Machine-learning estimates, not calculations

ML-predicted r2SCAN+rVV10 run on rutile-type SnO2(100) covered by Hf(0001) (remark: this method failed a lab check: a work of adhesion's change between two substrates) finished: work of separation = 5.6 J/m²
ML-predicted r2SCAN+rVV10 run on cubic ZrO2(111)/rhombohedral Bi2Se3(0001) interface finished: work of separation = 0.26 J/m²
ML-predicted r2SCAN+rVV10 run on MgCu2-type ZrW2(100)/cubic BP(110) interface (remark: this method failed a lab check: work of separation) finished: work of separation = 3.33 J/m²
ML-predicted r2SCAN+rVV10 run on orthorhombic SiSe2(010)/trigonal Hf2N2S(0001) interface finished: work of separation = 0.25 J/m²
ML-predicted r2SCAN+rVV10 run on P-3m1 Nd2O2Se(0001) on R-3m RbPrSe2(0001) finished: work of separation = 0.2 J/m²
ML-predicted r2SCAN+rVV10 run on tetragonal Nb5Si3(100)/D8m W5Si3(100) interface finished: work of separation = 3.7 J/m²
ML-predicted r2SCAN+rVV10 run on B2 PrHg(100)/face-centered cubic Au(100) interface finished: work of separation = 2.97 J/m²
ML-predicted r2SCAN+rVV10 run on CsCl-type VTc(110)/D03-ordered Fe3Al(100) interface finished: work of separation = 4.57 J/m²
ML-predicted r2SCAN+rVV10 run on defect chalcopyrite ZnAl2Te4(100)/tetragonal K2UO4(001) interface finished: work of separation = 0.22 J/m²
ML-predicted r2SCAN+rVV10 run on hexagonal Hf(10-10)/orthorhombic V3B4(001) interface finished: work of separation = 4.62 J/m²
ML-predicted r2SCAN+rVV10 run on body-centered cubic Li(110)/trigonal Li2ZrF6(10-10) interface (remark: this method failed a lab check: work of separation) finished: work of separation = 0.42 J/m²
ML-predicted r2SCAN+rVV10 run on Cmcm Hf3AlN(001) on P63mc GaN(0001)B (remark: this method failed a lab check: work of separation) finished: work of separation = 3.33 J/m²
ML-predicted r2SCAN+rVV10 run on M′-fergusonite-type YTaO4(010) covered by Ce(111) (remark: this method failed a lab check: a work of adhesion's change between two substrates) finished: work of separation = 1.33 J/m²
ML-predicted r2SCAN+rVV10 run on hexagonal LiPd(10-10)/cubic Sr3SnO(100) interface finished: work of separation = 2.07 J/m²
ML-predicted r2SCAN+rVV10 run on monoclinic ZrS3(001)/bixbyite Tm2O3(110) interface finished: work of separation = 0.53 J/m²
ML-predicted r2SCAN+rVV10 run on ε-GaSe(0001)/orthorhombic RbO(011) interface finished: work of separation = 0.25 J/m²